Learned estimates of DFT results for known or invented materials:

Q: What does ML-r2SCAN give for Ag2SnZn (P4/mmm)?
A: The formation energy is 0.10 eV/atom.